Surrogate-model predictions for known or invented materials (not simulated directly):

At the ML-HSE06+SOC level, the In$_x$Ga$_{1-x}$As (x = 0.3125)/InAs interface on InP(001) (remark: this method failed a lab check) shows a conduction-band offset (InAs minus In$_{0.3125}$Ga$_{0.6875}$As) of -0.2 eV. At the ML-HSE06+SOC level, the GaAs/In$_{0.25}$Ga$_{0.75}$As$_{0.625}$Sb$_{0.375}$ interface on InP(001) (remark: this method failed a lab check) shows a conduction-band offset (In$_{0.25}$Ga$_{0.75}$As$_{0.625}$Sb$_{0.375}$ minus GaAs) of 0.0 eV. At the ML-HSE06+SOC level, the Si$_{1-x}$Ge$_x$ (x = 0.0625)/Ge interface on Si(001) (remark: this method failed a lab check) shows a conduction-band offset (Ge minus Si$_{0.9375}$Ge$_{0.0625}$) of 0.4 eV. At the ML-HSE06+SOC level, In0.6875Al0.3125P/AlAs on AlAs0.875Sb0.125(001) (remark: this method failed a lab check) shows a conduction-band offset (AlAs minus In$_{0.6875}$Al$_{0.3125}$P) of -0.1 eV. According to ML-HSE06+SOC, the AlAs$_{1-x}$Sb$_x$ (x = 0.125)/In$_{0.0625}$Al$_{0.125}$Ga$_{0.8125}$As interface on AlAs$_{0.8125}$P$_{0.1875}$(001) (remark: this method failed a lab check) has a conduction-band offset (In$_{0.0625}$Al$_{0.125}$Ga$_{0.8125}$As minus AlAs$_{0.875}$Sb$_{0.125}$) of 0.0 eV. According to ML-HSE06+SOC, the In$_x$Al$_{1-x}$As (x = 0.1875)/ZnSe$_{1-x}$Te$_x$ (x = 0.1875) interface on InP(001) (remark: this method failed a lab check) has a conduction-band offset (ZnSe$_{0.8125}$Te$_{0.1875}$ minus In$_{0.1875}$Al$_{0.8125}$As) of -0.2 eV. At the ML-HSE06+SOC level, the In$_{0.9375}$Ga$_{0.0625}$As$_{0.9375}$Sb$_{0.0625}$/GaAs interface on InP(110) (remark: this method failed a lab check) shows a conduction-band offset (GaAs minus In$_{0.9375}$Ga$_{0.0625}$As$_{0.9375}$Sb$_{0.0625}$) of 0.1 eV. According to ML-HSE06+SOC, In0.125Ga0.875As0.6875P0.3125/Cd0.0625Mg0.9375S on Al0.5625Ga0.4375As(110) (remark: this method failed a lab check) has a conduction-band offset (Cd$_{0.0625}$Mg$_{0.9375}$S minus In$_{0.125}$Ga$_{0.875}$As$_{0.6875}$P$_{0.3125}$) of 0.4 eV. According to ML-HSE06+SOC, the In$_x$Ga$_{1-x}$As (x = 0.625)/In$_{0.1875}$Ga$_{0.8125}$As$_{0.6875}$Sb$_{0.3125}$ interface on Ge(110) (remark: this method failed a lab check) has a conduction-band offset (In$_{0.1875}$Ga$_{0.8125}$As$_{0.6875}$Sb$_{0.3125}$ minus In$_{0.625}$Ga$_{0.375}$As) of 0.3 eV. At the ML-HSE06+SOC level, Ge/Si0.78125Ge0.21875 on Ge(110) (remark: this method failed a lab check) shows a conduction-band offset (Si$_{0.78125}$Ge$_{0.21875}$ minus Ge) of -0.3 eV. At the ML-HSE06+SOC level, In0.0625Al0.75Ga0.1875Sb/InAs on InAs(001) (remark: this method failed a lab check) shows a conduction-band offset (InAs minus In$_{0.0625}$Al$_{0.75}$Ga$_{0.1875}$Sb) of -1.4 eV. At the ML-HSE06+SOC level, the InAs/AlP$_{1-x}$Sb$_x$ (x = 0.3125) interface on GaAs$_{0.375}$P$_{0.625}$(001) (remark: this method failed a lab check) shows a conduction-band offset (AlP$_{0.6875}$Sb$_{0.3125}$ minus InAs) of 0.4 eV. According to ML-HSE06+SOC, the In$_{0.8125}$Ga$_{0.1875}$As$_{0.9375}$Sb$_{0.0625}$/AlAs$_{1-x}$Sb$_x$ (x = 0.875) interface on GaSb(001) (remark: this method failed a lab check) has a conduction-band offset (AlAs$_{0.125}$Sb$_{0.875}$ minus In$_{0.8125}$Ga$_{0.1875}$As$_{0.9375}$Sb$_{0.0625}$) of 1.4 eV. At the ML-HSE06+SOC level, Si0.4375Ge0.5625/In0.125Ga0.875As0.875P0.125 on Si0.5Ge0.5(001) (remark: this method failed a lab check) shows a conduction-band offset (In$_{0.125}$Ga$_{0.875}$As$_{0.875}$P$_{0.125}$ minus Si$_{0.4375}$Ge$_{0.5625}$) of 0.0 eV. According to ML-HSE06+SOC, the In$_x$Ga$_{1-x}$P (x = 0.5625)/AlP interface on GaAs(001) (remark: this method failed a lab check) has a conduction-band offset (AlP minus In$_{0.5625}$Ga$_{0.4375}$P) of -0.4 eV. At the ML-HSE06+SOC level, the Zn$_{0.375}$Cd$_{0.625}$S$_{0.25}$Se$_{0.75}$/AlP interface on InAs$_{0.25}$P$_{0.75}$(001) (remark: this method failed a lab check) shows a conduction-band offset (AlP minus Zn$_{0.375}$Cd$_{0.625}$S$_{0.25}$Se$_{0.75}$) of 0.2 eV.